Surrogate-model predictions

compound & symmetry & case & method & result \\
\hline
theta-Al2O3 & C2/m & Nb replacing an Al atom beside In on the Al site & estimated HSE06 & binding energy evaluated at the conduction band's bottom 0.29 eV \\
zinc-blende InP & - & nearest-neighbor pair of a K_In substitution and a Ga atom occupying a P site & ML-predicted HSE06 & equilibrium binding energy at mid-gap 1.32 eV \\
bixbyite Y2O3 & - & K-on-Y substitution paired with one Cl atom in place of a host O atom at nearest-neighbour distance & ML-HSE06 & neutral-state association energy 4.93 eV \\
α-quartz SiO2 & - & interstitial C next to one Li atom in an interstitial position & estimated HSE06 & Fermi-level-dependent binding energy at mid-gap 0.49 eV \\